Estimated by a model fitted to DFT

orthorhombic LaOS (110)/orthorhombic calcium bromide (100) interface
functional: ML-estimated r²SCAN+rVV10
work of separation: 0.56 J/m2

C2/m TiO(201) on Fm-3m SrF2(110)
functional: ML-estimated r²SCAN+rVV10
remark: this method failed a lab check: work of separation
work of separation: 1.14 J/m2

tetragonal titanium trialuminide (112)/hexagonal ruthenium (10-10) interface
functional: ML-estimated r²SCAN+rVV10
work of separation: 4.79 J/m2

Pm-3m NiAl(110) on I4122 CdAs2(100)
functional: ML-estimated r²SCAN+rVV10
remark: this method failed a lab check: work of separation
work of separation: 1.4 J/m2